Surrogate-model predictions for materials that may not exist:

ML-r²SCAN+D3 run on amorphous Ge19Sb22Se59 (remark: a learned potential made the glass) finished: formation energy E_f = -0.17 eV/atom